{"compound": "Tb5In7O6F24", "space_group": "I4/m", "method": "ML-r2SCAN meta-GGA", "electronic dielectric permittivity ε_el (r2SCAN meta-GGA)": 2.87}
{"compound": "GaAs/In₀.₃₇₅Al₀.₆₂₅As₀.₇₅P₀.₂₅ interface, pseudomorphic on InP(001)", "method": "ML-HSE06 with spin–orbit coupling", "remark": "this method failed a lab check", "valence band offset (GaAs relative to In₀.₃₇₅Al₀.₆₂₅As₀.₇₅P₀.₂₅) [eV]": 0.52}
{"compound": "Zn(0001)/B-terminated TiB₂(0001) interface", "method": "ML-r2SCAN+rVV10", "remark": "this method failed a lab check", "work of interfacial separation per unit area [J/m^2]": 2.42}
{"compound": "BaAg on top of a-ZrO₂", "method": "ML-r2SCAN meta-GGA", "remark": "a learned potential made the glass", "unrelaxed work of separation [J/m^2]": 2.37}
{"compound": "Sr₀.₅Pb₀.₅TiO₃/BiAl₀.₅Y₀.₅O₃ interface, pseudomorphic on PrScO₃(001)", "method": "an ML model of a dielectric-dependent hybrid with spin–orbit coupling", "remark": "this method failed a lab check", "valence band offset (Sr₀.₅Pb₀.₅TiO₃ relative to BiAl₀.₅Y₀.₅O₃) [eV]": 0.42}
{"compound": "20.5K₂O–41SiO₂–38.6ZnO glass (mol%)", "method": "ML-r2SCAN+rVV10", "remark": "a learned potential made the glass", "per-atom formation energy [eV atom⁻¹]": -2.37}
{"compound": "Ti₂N/InGaP₂(110) interface", "method": "ML-r2SCAN with HSE06 band edges", "remark": "this method failed a lab check", "n-type SBH [eV]": 0.79}
{"compound": "Pd(001) on LaPO4(001) (monazite structure)", "method": "ML-r2SCAN+rVV10 with HSE06 band edges", "n-type SBH [eV]": 3.88}
{"compound": "SrP(101̄0)/AlInAs₂(100) [zincblende (110)] interface", "method": "ML-r2SCAN+rVV10", "remark": "this method failed a lab check", "interface separation energy [J/m^2]": 1.26}
{"compound": "monoclinic ordered In₀.₈₇₅Al₀.₁₂₅", "space_group": "C2/m, monoclinic", "system": "(221̄) surface", "method": "ML-r2SCAN meta-GGA", "surface formation energy [J/m^2]": 0.37}
{"compound": "BiInSe3", "space_group": "Cmc21", "method": "ML-r2SCAN meta-GGA", "electronic dielectric permittivity ε_el (r2SCAN meta-GGA)": 10.2}
{"compound": "TiNiIGa", "space_group": "Pm", "method": "ML-r2SCAN meta-GGA", "estimated band gap [eV]": 0.00}
{"compound": "orthorhombic Au₃BaFr", "space_group": "Cmcm, orthorhombic", "system": "(010) surface", "method": "ML-DFT (PBEsol)", "E_vac − E_F [eV]": 1.54}
{"compound": "TiAl(110)/YTaO₄(010) interface, coincidence cell 2", "method": "ML-r2SCAN+rVV10", "remark": "this method failed a lab check", "interface separation energy [J/m^2]": 1.28}
{"compound": "Pt₃Au on top of a-SiO₂", "method": "ML-r2SCAN meta-GGA", "remark": "a learned potential made the glass; this method failed a lab check", "effective work function (EWF) [eV]": 5.07}
{"compound": "Au₃Be on top of a-ZrO₂", "method": "ML-r2SCAN meta-GGA", "remark": "a learned potential made the glass; this method failed a lab check", "effective work function (EWF) [eV]": 4.21}